ReGaGe (rhenium gallium germanide) (P4/nmm) by ML-r2SCAN => ε$_∞$ 21.2